Estimated by a model fitted to DFT

ML-r2SCAN+rVV10 gives cubic Co(111) covered by orthorhombic Cu₂GeTe₃(010) an interfacial work of separation of 1.7 J/m^2. ML-r2SCAN+rVV10 predicts that rhombohedral Bi₂Se₃(0001) covered by trigonal HfTe₂(0001) (remark: this method failed a lab check: work of separation) has an interfacial work of separation of 0.3 J/m^2. ML-r2SCAN+rVV10 predicts that trigonal BaMg₂P₂(0001) covered by cubic Cu₃Au(111) (remark: this method failed a lab check: work of separation) has an interfacial work of separation of 1.5 J/m^2. ML-r2SCAN+rVV10 gives tetragonal ZnSnP₂(110) covered by cubic Li₂S(110) an interfacial work of separation of 1.2 J/m^2. ML-r2SCAN+rVV10 predicts that P63/mmc Co(10-11) on Cmcm YGe(010) has an interfacial work of separation of 3.1 J/m^2. ML-r2SCAN+rVV10 gives Pm-3m TiTc(100) on Cmcm TiSi2(010) an interfacial work of separation of 5.2 J/m^2. ML-r2SCAN+rVV10 predicts that tetragonal BaSrTi₂O₆(110) [perovskite (100)] covered by tetragonal BaTiO₃(100) has an interfacial work of separation of 2.7 J/m^2. ML-r2SCAN+rVV10 predicts that Cmcm TiSi2(021) on R-3m CdCN2(01-12) (remark: this method failed a lab check: work of separation) has an interfacial work of separation of 0.9 J/m^2. ML-r2SCAN+rVV10 gives Sb(0001)/PdSi(111) (MnP type) (remark: this method has passed no lab check, and failed one on pairs that react) an interfacial work of separation of 1 J/m^2. ML-r2SCAN+rVV10 gives P4/mmm PdHg(101) on R-3m KErTe2(10-14) (remark: this method failed a lab check: work of separation) an interfacial work of separation of 0.9 J/m^2. ML-r2SCAN+rVV10 gives hexagonal Ru(101̄0) covered by cubic Au(100) an interfacial work of separation of 3.3 J/m^2. ML-r2SCAN+rVV10 gives P4/nmm Ba2OTe(001) on P4/nmm BaHCl(001) an interfacial work of separation of 0.2 J/m^2. ML-r2SCAN+rVV10 gives tetragonal Ca₄P₂O(001) covered by tetragonal Ba₂PbO₄(110) an interfacial work of separation of 1.2 J/m^2. ML-r2SCAN+rVV10 predicts that cubic Cu₂O(110) covered by monoclinic Ta₂Se₃(101̄) (remark: this method failed a lab check: work of separation) has an interfacial work of separation of 0.9 J/m^2. ML-r2SCAN+rVV10 gives cubic TbMg(111) covered by cubic Li(110) an interfacial work of separation of 1.4 J/m^2. ML-r2SCAN+rVV10 gives rhombohedral Y₂C(0001) covered by trigonal Ag₂F(011̄1) an interfacial work of separation of 3.9 J/m^2.